Estimates, from a fitted model

# ML-estimated room-temperature resistivity [μΩ cm]; ML-estimated mean atomic volume [Å^3]; ML-estimated bulk modulus [GPa]; ML-estimated Debye temperature [K]
Te15Rh17, 59 19.2 125 250
Fm-3m NbZn12, 22.6 15.0 93 330
Tb3B7Pt, 73 11.9 176 550
LaAlGa, 76 24 66 330
Hf2InN, 40.0 16.5 178 340
TbCoIn5, 16.2 22 76 260
Ca8Na4MnO4, 27.3 27 28.4 280
Fe3GeC2, 116 9.9 179 500
Hf3GaC, 55 17.0 151 350
Sn2SC, 74 20 49.9 220
PrGa2C2, 53 14.7 117 440
BaSn3Ag, 28.3 28 49.3 210
Pm-3n Y3Ni4Sn13, 41.4 22 80 250
Cu4Dy3Al4, 38.0 18.0 89 320
Nb2CoC, 62 13.1 227 430
CaGa3, 32.8 21 54 310